Estimates, from a fitted model

ML-estimated thermal conductivity κ [W/(cm K)]
Lu<sub>3</sub>In intermetallic | 0.122
ordered NaBr<sub>0.75</sub>Cl<sub>0.25</sub> | 0.0221
cesium aluminum bismuth oxide (CsAl<sub>4</sub>Bi<sub>3</sub>O<sub>11</sub>) | 0.0193
aluminum barium antimonide (AlBa<sub>3</sub>Sb<sub>3</sub>) | 0.0084
Ga<sub>2</sub>GeS<sub>5</sub> | 0.0306
rubidium gadolinium niobium oxide (Rb<sub>2</sub>Gd<sub>9</sub>Nb<sub>3</sub>O<sub>22</sub>) | 0.0110
cerium gallate | 0.0444
rhombohedral Zn<sub>2</sub>Mn<sub>3</sub>SbO<sub>6</sub> [R-3c, rhombohedral] | 0.0205